Q: What does ML-r²SCAN+rVV10 give for the (130) surface plane of AlSb15F48 (Cm)?
A: The surface energy is 0.30 J/m2.

Task: estimate the ML-r²SCAN+U result for MgNi9O10 (P-1).
Answer: hole effective mass mh* 2.25 m_e

Q: What does ML-r²SCAN+rVV10 give for amorphous Si82Fe18 oxynitride with 30% N (remark: a learned potential made the glass)?
A: The formation energy per atom (E_form) is -2.19 eV atom⁻¹.

Q: What does ML-DFT-r2SCAN give for amorphous SiMgLaON (33.9 at.% Si, 1.9 at.% Mg, 1.5 at.% La, 44.6 at.% O and 18.2 at.% N) (remark: a learned potential made the glass)?
A: The predicted Eg (with band tails) is 3.47 eV.

Q: What does ML-DFT-r2SCAN give for largely disordered LaRu on a-HfO2 (remark: a learned potential made the glass)?
A: The unrelaxed interfacial separation energy per unit area is 3.39 J/m2.

Task: estimate the ML-DFT-r2SCAN result for the (100) surface plane of Ba2ScFeSnO3 (Pca21).
Answer: surface energy 0.70 J/m2

Task: estimate the ML-DFT-r2SCAN result for NaVTeO6 (P-31c).
Answer: hole effective mass mh* 6.4 m_e

Q: What does ML-r²SCAN+U give for Li3Ni5O10 (P1)?
A: The compression modulus is 113 GPa.